Estimated by a model fitted to DFT

compound	method	remark	work of separation [J m-2]
hexagonal ZnO(11-20) on top of tetragonal ZnGa2Se4(100)	estimated r2SCAN+rVV10	-	0.42
bcc Cs(110) on top of orthorhombic perovskite GdGaO3(100)	estimated r2SCAN+rVV10	this method failed a lab check: work of separation	0.79
face-centered cubic Au(100) on top of full-Heusler Co2FeAl(100)	estimated r2SCAN+rVV10	-	3.99
cubic NbC(100) on top of monoclinic As2Se3(010)	estimated r2SCAN+rVV10	this method failed a lab check: work of separation	0.52
tetragonal TaAs(001) on top of rhombohedral Cs2O(0001)	estimated r2SCAN+rVV10	this method failed a lab check: work of separation	0.48
A15 W(100) on top of face-centered cubic Pd(111)	estimated r2SCAN+rVV10	-	5.36
cubic ZrMo2(100) on top of cubic LaNi2(100)	estimated r2SCAN+rVV10	-	4.24
rhombohedral Y6WO12(10-11) on top of orthorhombic SrCaSi(001)	estimated r2SCAN+rVV10	-	1.45